These calculated values have been blurred a little, so none is exact

{"formula": "4H-SiC", "sg": "P63mc", "case": "P on C's site next to a vacancy of Si", "xc": "approximate HSE06", "remark": "P_C–v_Si(-1) can rearrange into a lower defect; P_C–v_Si can rearrange into a lower defect", "E(1-/2-) - E_VBM [eV]": 2.65}